These calculated values have been blurred a little, so none is exact

[approximate HSE06] theta-Al2O3, complex of a Si_Al substitution and the oxygen vacancy: energy of the 0/-1 transition below the conduction band bottom = 0.71 eV